# Approximate values from a learned model for real and hypothetical materials (not first-principles results)

[ML-DFT-r2SCAN] LaRh (space group Pnma): shear modulus of elasticity = 18.7 GPa
[ML-r²SCANh] Al4Ac2O9 (space group P1, #1): static dielectric constant ε0 = 12.7
[ML-r²SCAN+rVV10 with HSE06 band edges] film of monoclinic Y2MoO6 (100) on cubic Ge (100): barrier height for holes going from Y2MoO6 to Ge = -2.89 eV
[ML-r²SCAN+rVV10] Sm2HoSc3O9 (space group P63cm): bulk modulus K = 165 GPa
[ML-DFT-r2SCAN] Ba3SrSi2 (space group Pmc21), (011) surface: IP = 2.09 eV
[ML-DFT-r2SCAN] Bi in Cu at 900 K: grain boundary segregation free energy = -1.00 eV
[ML-DFT-r2SCAN] Y4IrSeS2 (102) (space group I-42m, #121): surface formation energy = 0.80 J/m2
[ML-r²SCAN+U] Fr4NaLiFe2F12 (space group R-3m, #166), neutral vacancy on the Fr sublattice, at the Fr-rich extreme: E_form = 6.54 eV
[ML-DFT-r2SCAN] Ni4Mn4Ti7TaO24 (space group R3, #146): E_form = -2.64 eV per atom
[ML-r²SCAN with HSE06 band edges] La2Ni3/AlAs (110) Schottky junction (remark: this method failed a lab check): n-SBH = 0.70 eV
[ML-r²SCAN and HSE06] NaCa2YSc2O7 (space group P-1, #2): static dielectric constant ε0 = 18.4
[ML-HSE06 on a learned potential's paths] Cr2Ni3WO12 (space group P2/c, #13), O vacancy diffusion, ion charge: -2, path: the easiest: migration barrier = 0.98 eV
[ML-DFT-HSE06] YAgF5 (space group C2/c): optical dielectric constant = 2.53
[ML-r²SCAN with HSE06 band edges] NaBiSe2 (space group R-3m, #166), C incorporated on the Bi sublattice (remark: further charges may be stable): transition level ε(0/−) measured from the VBM = 0.65 eV
[ML-DFT-r2SCAN] La28Ti14Ir4Pt8Rh7 (space group I-4m2, #119): shear modulus of elasticity = 20.8 GPa
[ML-r²SCAN+rVV10] cubic PbSe (100)/rhombohedral LiTaO3 (11-20) stack (remark: this method failed a lab check): work of interfacial separation = 0.58 J/m2
[ML-DFT-r2SCAN] CaCoO3 (space group C2/c): shear modulus of elasticity = 60 GPa
[ML-DFT-HSE06] TiPdF6 (space group R3): predicted bandgap energy = 4.02 eV
[ML-r²SCAN+U] Ca2Ni7F18 (space group P-1, #2), absolute temperature 300 K: lattice thermal conductivity κ_pure of isotopically pure material = 3.5 W/(m·K)
[ML-DFT-r2SCAN] GaAlZrO5 (space group Amm2): optical dielectric constant = 3.71
[ML-HSE06 with spin–orbit coupling] junction between AlAs and Al0.75Ga0.25As on InP(001) (remark: this method failed a lab check): barrier height for holes going from AlAs to Al0.75Ga0.25As = -0.15 eV
[ML-r²SCAN+D4] IrSbSe (space group P213, #198): r2SCAN-BTE orientationally averaged lattice thermal conductivity at 300 K in the isotopically pure limit = 19.3 W/(m·K)
[ML-DFT-r2SCAN] AuGa/CdZnTe2 (110) Schottky junction: interfacial energy γ = 0.59 J/m2
[ML-r²SCAN+rVV10] Ga4Ge3SiSe4 (0001) (space group P-3m1, #164), from the bulk band edges: IP = 4.98 eV
[ML-r²SCAN+rVV10] a-HfAlOxNy (Hf:Al = 78:22, O:N = 84:16) (remark: a learned potential made the glass): ΔEf = -3.28 eV per atom
[ML-r²SCAN+rVV10] a-GeSiOxNy (Ge:Si = 92:8, O:N = 50:50) (remark: a learned potential made the glass): dens. = 4.41 g cm⁻³
[ML-r²SCAN+U] V8Zn7CoCu8O32 (space group P1): electron effective mass m* = 10.1 mₑ
[ML-DFT-r2SCAN] NaLuF4 (space group Pnma, #62): hole effective mass = 8.8 mₑ
[ML-r²SCAN+rVV10] body-centered tetragonal In (110)/IrAlSe2 (101) (I-42d) stack (remark: this method failed a lab check): work of interfacial separation = 1.20 J/m2
[ML-DFT-r2SCAN] BeF2 (space group P21/c): shear modulus of elasticity = 17.4 GPa
[ML-DFT-r2SCAN] a-Ti0.54Hf0.27Bi0.19O1.905 (remark: a learned potential made the glass): low-frequency dielectric constant = 26.8
[ML-r²SCAN+rVV10 with HSE06 band edges] monolayer ZrSe2 on Cu(111) (remark: this method failed a lab check): n-SBH = 0.22 eV